{"formula": "orthorhombic AlFe7GeSe", "sg": "No. 72", "case": "(121)-oriented surface", "xc": "ML-r2SCAN meta-GGA", "surface energy [J/m²]": 1.35}